Q: What does ML-r2SCAN+rVV10 give for a NiAl(110)/TaN(11−20) (ε-TaN type) stack (remark: this method failed a lab check)?
A: The separation work is 1.99 J m⁻².

Q: What does ML-r2SCAN+rVV10 give for CuPd(110) on V-ended V2AlC(0001) (211 MAX structure) (remark: this method failed a lab check)?
A: The separation work is 4.87 J m⁻².

Task: estimate the ML-r2SCAN+rVV10 result for a Cu(001)/Mo-terminated A15-structured Mo3Si(110) stack (remark: this method failed a lab check).
Answer: separation work 3.82 J m⁻²

Q: What does ML-r2SCAN+rVV10 give for Sb(0001) on TiSi-ended Ti5Si3(0001) (Mn5Si3 structure) (remark: this method failed a lab check)?
A: The separation work is 1.43 J m⁻².

Q: What does ML-r2SCAN+rVV10 give for Zr(0001) on MgTiO3(10−14) (ilmenite structure) (remark: this method failed a lab check)?
A: The separation work is 2.29 J m⁻².

Task: estimate the ML-r2SCAN+rVV10 result for a Ni(001)/niobium monoxide-structured NbO(110) stack (remark: this method failed a lab check).
Answer: separation work 3.51 J m⁻²

Task: estimate the ML-r2SCAN+rVV10 result for Pt(001) on Al-ended V2AlC(0001) (211 MAX structure) (remark: this method failed a lab check).
Answer: separation work 5.20 J m⁻²

Task: estimate the ML-r2SCAN+rVV10 result for a Pd(001)/rock salt-structured NbC(001) stack (remark: this method failed a lab check).
Answer: separation work 3.24 J m⁻²

Task: estimate the ML-r2SCAN+rVV10 result for a Cu3Au(111)/Ca-terminated orthorhombic perovskite-structured CaTiO3(010) stack (remark: this method failed a lab check).
Answer: separation work 0.92 J m⁻²

Task: estimate the ML-r2SCAN+rVV10 result for a Ga(010)/TaN-terminated ε-Fe2N-structured Ta2N(−12−11) stack (remark: this method failed a lab check).
Answer: separation work 2.81 J m⁻²

Q: What does ML-r2SCAN+rVV10 give for an Ir(001)/anti-anatase-structured Mo2N(001) stack (remark: this method failed a lab check)?
A: The separation work is 4.72 J m⁻².

Task: estimate the ML-r2SCAN+rVV10 result for an Ir(111)/Fe2P-structured Pd2Si(11−21) stack (remark: this method failed a lab check).
Answer: separation work 3.93 J m⁻²

Q: What does ML-r2SCAN+rVV10 give for a CuZn(110)/thortveitite-structured Sc2Si2O7(110) stack (remark: this method failed a lab check)?
A: The separation work is 0.61 J m⁻².

Task: estimate the ML-r2SCAN+rVV10 result for a Ga(010)/Mo-terminated cubic perovskite-structured SrMoO3(001) stack (remark: this method failed a lab check).
Answer: separation work 1.47 J m⁻²

Q: What does ML-r2SCAN+rVV10 give for a RuAl(110)/Co2Si-structured Ni2Si(100) stack (remark: this method failed a lab check)?
A: The separation work is 3.92 J m⁻².

Task: estimate the ML-r2SCAN+rVV10 result for TiN(001) on HfO2(110) (polar orthorhombic hafnia structure) (remark: this method failed a lab check).
Answer: separation work 1.57 J m⁻²

Task: estimate the ML-r2SCAN+rVV10 result for a TiAl(101)/tugarinovite-structured MoO2(100) stack (remark: this method failed a lab check).
Answer: separation work 2.78 J m⁻²

Q: What does ML-r2SCAN+rVV10 give for a Mo(110)/Ta-terminated ε-Fe2N-structured Ta2N(10−11) stack (remark: this method failed a lab check)?
A: The separation work is 4.92 J m⁻².

Q: What does ML-r2SCAN+rVV10 give for a Zr(0001)/baryte-structured BaSO4(001) stack (remark: this method failed a lab check)?
A: The separation work is 0.90 J m⁻².

Q: What does ML-r2SCAN+rVV10 give for a Ti(0001)/Ta-terminated CuAl2-structured Ta2B(001) stack (remark: this method failed a lab check)?
A: The separation work is 4.61 J m⁻².

Q: What does ML-r2SCAN+rVV10 give for an Al(001)/ZrO2(111) (baddeleyite type) stack (remark: this method failed a lab check)?
A: The separation work is 1.01 J m⁻².

Task: estimate the ML-r2SCAN+rVV10 result for a Be(0001)/monoclinic tungsten trioxide-structured WO3(001) stack (remark: this method failed a lab check).
Answer: separation work 1.12 J m⁻²

Task: estimate the ML-r2SCAN+rVV10 result for a Rh(001)/rock salt-structured TaC(001) stack (remark: this method failed a lab check).
Answer: separation work 4.08 J m⁻²

Q: What does ML-r2SCAN+rVV10 give for Cr(110) on SrO(001) (rock salt structure) (remark: this method failed a lab check)?
A: The separation work is 1.08 J m⁻².